A fitted model's guesses:

Calculations on the (111) surface of SnGe (Pm-3m) with ML-PBEsol yield a surface energy γ of 0.39 J/m2.

With ML-r2SCAN, we obtain for the (110) face of InGa16Fe15As32 (I-42m) a surface energy γ of 0.84 J/m2.

Calculations on the (11-20) surface of Hf2ONCl2 (R3m) with ML-r2SCAN yield a surface energy γ of 0.86 J/m2.

Calculations on the (210) face of TlGeCl3 (Pna2_1) with ML-r2SCAN+rVV10 yield a surface energy γ of 0.19 J/m2.

Calculations on the (2-10) face of ordered ZnSn0.5Si0.5Sb0.125P1.875 (P1) with ML-r2SCAN yield a surface energy γ of 0.82 J/m2.

Calculations on the (001) face of SrSc2O4 (P2_1) with ML-r2SCAN yield a surface energy γ of 1.15 J/m2.

Calculations on the (023) face of SrAc2AgGePt7 (Cmm2) with ML-r2SCAN yield a surface energy γ of 1.18 J/m2.

With ML-r2SCAN, we obtain for the (110) surface of HfTiMo4 (F-43m) a surface energy γ of 2.89 J/m2.

Calculations on the (010) face of Ag3NbO4 (P2/c) with ML-r2SCAN yield a surface energy γ of 0.55 J/m2.

Calculations on the (001) face of Rb4Hg2Ge3CO12 (C2/m) with ML-r2SCAN+rVV10 yield a surface energy γ of 0.36 J/m2.

With ML-r2SCAN+rVV10, we obtain for the (0001) surface of Hf2NbAu (P-3m1) a surface energy γ of 1.73 J/m2.

Calculations on the (131) surface of LiLaTe2 (C2/m) with ML-r2SCAN yield a surface energy γ of 0.32 J/m2.